Task: estimate the ML-r2SCAN+rVV10 result for monolayer MoTe2 on Mo(111).
Answer: Wad (unrelaxed) 1.66 J m⁻²

Q: What does ML-r2SCAN+rVV10 give for monolayer HfSe2 on TiN(110)?
A: The Wad (unrelaxed) is 1.35 J m⁻².

Task: estimate the ML-r2SCAN+rVV10 result for the Al(100)/1L PtS2 junction.
Answer: Wad (unrelaxed) 0.82 J m⁻²

Task: estimate the ML-r2SCAN+rVV10 result for the Ga(010)/1L MoTe2 junction.
Answer: Wad (unrelaxed) 0.64 J m⁻²

Q: What does ML-r2SCAN+rVV10 give for the Ta(111)/1L WSSe (S side down) junction?
A: The Wad (unrelaxed) is 2.24 J m⁻².

Q: What does ML-r2SCAN+rVV10 give for the ZrSiSe/1L WS2 junction?
A: The Wad (unrelaxed) is 0.30 J m⁻².

Task: estimate the ML-r2SCAN+rVV10 result for the NbC(100)/1L ZrS2 junction.
Answer: Wad (unrelaxed) 1.06 J m⁻²

Task: estimate the ML-r2SCAN+rVV10 result for monolayer WSSe (Se side down) on HfSiS.
Answer: Wad (unrelaxed) 0.30 J m⁻²